These calculated values have been blurred a little, so none is exact

cubic Y2O3, V_O–Zr_Y complex by approximate HSE06 → binding energy E_b (isolated defects minus complex) for (Zr_Y–V_O)⁰ formed from Zr_Y⁰ + V_O⁰ 0.6 eV
beta-Si3N4, O_i–V_Si complex by approximate HSE06 (remark: v_Si–O_i(-4) may not be converged; v_Si–O_i can rearrange into a lower defect; v_Si can rearrange into a lower defect; the host may rearrange around O_i(-2)) → binding energy E_b (isolated defects minus complex) for (V_Si–O_i)⁴⁻ formed from V_Si²⁻ + O_i²⁻ 0.49 eV